Estimates for ideal, clean interfaces

When Sr(001) on PtSi(111) (MnP structure) is calculated with estimated r2SCAN+rVV10 (remark: this method has passed no lab check, and failed one on pairs that react), the ideal work of separation is 2.2 J/m².
When Te2O5(100) [P2_1]/Sc2O2S(0001) [P6_3/mmc] is calculated with estimated r2SCAN+rVV10, the ideal work of separation is 0.6 J/m².
We ran estimated r2SCAN+rVV10 on Pd3S(110) [Cmcm]/ScTaO4(110) [P2/c] (remark: this method failed a lab check: work of separation) and found that its ideal work of separation is 0.9 J/m².
When AlF3(11-20) [R-3c]/HfO2(10-1) [P2_1/c] is calculated with estimated r2SCAN+rVV10, the ideal work of separation is 1.8 J/m².